# Surrogate-model predictions for possibly hypothetical materials (not calculations)

With ML-DFT (r2SCAN), we obtain for Ta2Cd2B2S9O9 [I-4] (at 300 K) an isotopically pure lattice thermal conductivity of 0.99 W/(m K). Calculations on Al2MgSiO6 [Pnma] with ML-DFT (r2SCAN) yield a mean lattice thermal conductivity with one isotope of each element at 300 K by the Boltzmann equation in r2SCAN of 11.0 W/(m K). With ML-r2SCAN+rVV10, we obtain for AuCsSiS3 [C2/c] (temp. 300 K) an isotopically pure lattice thermal conductivity of 0.92 W/(m K). With ML-r2SCAN+rVV10, we obtain for BaSiN2 [I-42d] (temp. 300 K) an isotopically pure lattice thermal conductivity of 10.0 W/(m K). With ML-r2SCAN+rVV10, we obtain for Ag2ZnSiSe4 [I-4] a mean lattice thermal conductivity with one isotope of each element at 300 K by the Boltzmann equation in r2SCAN of 0.50 W/(m K). Calculations on InCrTe3 [R3m] with ML-r2SCAN+rVV10 yield a mean lattice thermal conductivity with one isotope of each element at 300 K by the Boltzmann equation in r2SCAN of 5.4 W/(m K). Calculations on rubidium silicofluoride [P-3m1] (temp. 300 K) with ML-DFT (r2SCAN) yield an isotopically pure lattice thermal conductivity of 1.58 W/(m K). Calculations on Ba6GeO8 [Fm-3m] (temp. 300 K) with ML-DFT (r2SCAN) yield an isotopically pure lattice thermal conductivity of 1.66 W/(m K).